# Predictions of a model fitted to DFT for possibly hypothetical materials (not calculations)

## K₂Zn(H₂P₂O₇)₂·2H₂O (P-1, #2), Nd(Zn) defect, defect formation energy minimized over growth conditions
ML-r²SCAN with HSE06 band edges results
remark: further charges may be stable
formation energy with Fermi level in mid gap: 1.93 eV

## HgMg₂S₃ (Fdd2, #43), Mgᵢ diffusion, ion charge: 2, path: the easiest
ML-r²SCAN on a learned potential's paths results
migration barrier: 0.84 eV

## EuCdNa₂Br₄(102) surface (I-42m, #121)
ML-DFT-r2SCAN results
ionization potential: 3.16 eV

## a-Nd₀.₈Be₀.₂O₀.₈₅N₀.₃₇–GaN interface
ML-r²SCAN with hybrid band edges results
remark: a learned potential made the glass; this method failed a lab check; 4f levels left out
electron barrier: 0.71 eV

## Cd₂MgO₃ (P-3m1, #164)
ML-DFT-r2SCAN results
estimated band gap: 1.21 eV

## YTlF₆ (Cmc2₁, #36)
ML-PBEsol+U results
static dielectric constant: 10.9

## Sn on 3C-SiC(001)
ML-r²SCAN with HSE06 band edges results
remark: this method failed a lab check
electron barrier: 0.41 eV

## Na₂B₄N₅H (Pnma, #62)
ML-r²SCAN, quasi-harmonic to first order results
mean linear thermal expansion at 300 K by r2SCAN: 13.4 10⁻⁶/K

## Ge₃Ir₂(0001) surface (R-3m, #166)
ML-DFT-r2SCAN results
surface energy: 0.76 J/m²

## Zn₂PdY(001) surface (Cmcm, #63)
ML-DFT-r2SCAN results
work function: 3.99 eV

## amorphous Zr0.6Y0.4O1.8 on InSb
ML-r²SCAN with hybrid band edges results
remark: a learned potential made the glass; this method failed a lab check
electron barrier: 2.94 eV

## N₂₂H₂₆O₄ (P-1, #2)
ML-r²SCAN+rVV10 results
formation energy: -0.21 eV per atom

## Cu3Ni2O4 (Cmcm)
ML-DFT-HSE06 results
estimated band gap: 1.07 eV

## stack with a mixed oxide of silver (75%) and phosphorus (25%) between amorphous SiO₂ and amorphous HfO₂
ML-DFT-r2SCAN results
remark: a learned potential made the glass; this method failed a lab check; the HfO2 is largely crystalline
threshold shift: -0.903 V

## ordered Nb₀.₂Ta₀.₈B₂ (Cmmm, #65)
ML-DFT-r2SCAN results
bulk modulus: 314 GPa

## TaLaAsO (P4/nmm, #129), neutral V(La) defect, at the La-rich extreme
ML-DFT-r2SCAN results
formation energy: 5.71 eV

## Nb₃Ga₄O₁₂Cl₃ (P1, #1)
ML-r²SCAN+D4 results
estimated band gap: 3.36 eV

## CuLi₂AsP₅ (P4₂/nmc, #137)
ML-DFT-r2SCAN results
mean electron effective mass: 0.59 electron masses

## a-Ti₁₁.₃Ta₇.₁Zr₇.₁Te₆.₈O₆₇.₈
ML-r²SCAN+rVV10 results
remark: a learned potential made the glass
formation energy: -2.87 eV/atom

## N solute in Cu at 900 K
ML-DFT-r2SCAN results
free energy of segregation to grain boundaries: -0.56 eV

## NaMg2InTe4 (I-42m)
ML-r²SCAN+rVV10 results
mean electron effective mass: 0.263 electron masses

## film of HfSiS(001) [P4/nmm] on BaNiO₃(11-20) [P6₃/mmc]
ML-r²SCAN+rVV10 with HSE06 band edges results
remark: this method failed a lab check
electron barrier: 0.29 eV

## SnU₂Cs₂Te₆ (C2/m, #12)
ML-r²SCAN+rVV10 results
hole mass: 5.0 m_e

## Si(110) [Fd-3m] covered by Cu₂CdGeSe₄(001) [I-42m]
ML-r²SCAN+rVV10 with HSE06 band edges results
valence offset (film less substrate): 0.08 eV